orthorhombic TcTi$_2$O$_6$ (space group Pbcn, orthorhombic), native Ti interstitial (Ti$_{\mathrm{i}}$) / ML-DD-RSH-CAM (remark: further charges may be stable) / transition level above valence band (+1/0) 3.21 eV
RbKHfO3 (space group C2/c), Tm on K's site / ML-r2SCAN with HSE06 band edges (remark: further charges may be stable; 4f levels left out) / transition level above valence band (+1/0) 4.95 eV
tetragonal Ga$_2$MgSiN$_4$ (space group I$\bar{4}$2m, tetragonal), P-on-Si substitution (P$_{\mathrm{Si}}$) / ML-r2SCAN with HSE06 band edges (remark: further charges may be stable) / transition level above valence band (+1/0) 4.17 eV
monoclinic Sr$_5$P$_8$ (space group C2/m, monoclinic), S-on-P substitution (S$_{\mathrm{P}}$) / ML-HSE06 (remark: further charges may be stable) / transition level above valence band (+1/0) 1.45 eV